Values estimated by a neural network for materials that may not exist

| Compound | Space group | Method | Result |
|---|---|---|---|
| KYHf3CN4 | P21/c | ML-DFT (r2SCAN) | orientation-averaged linear expansion coefficient α(300 K) 7.9 ppm/°C |
| Mn₆GaC | P1̄ | ML-DFT (r2SCAN) | orientation-averaged linear expansion coefficient α(300 K) 12.9 ppm/°C |
| Sr₂Sn₇O₁₆ | R3̄ | ML-r2SCAN, quasi-harmonic to first order | direction-averaged linear expansion coefficient α_L(300 K) computed with the r2SCAN functional 5.4 ppm/°C |
| WN | Cmmm | ML-DFT (r2SCAN) | orientation-averaged linear expansion coefficient α(300 K) 5.3 ppm/°C |